Within ML-DD-RSH-CAM, an Al atom occupying a Zn lattice site (Al_{Zn}) in K2Zn(H2P2O7)2·2H2O (space group #2) (remark: further charges may be stable) is found to have a (+/0) donor level above the valence band of 8.48 eV.
Within ML-r2SCAN+rVV10, the Co2Si(101)/BaSnF6(01-12) interface (remark: this method failed a lab check) is found to have a W_sep of 0.68 J m⁻².
Mn3Au2Ge (space group #37) was studied in ML-PBEsol, where its resistivity ρ at 300 K equals 65 μΩ·cm.
Within ML-r2SCAN, clathrate-I Ge19Sb4I4 is found to have a low-frequency dielectric constant of 20.3.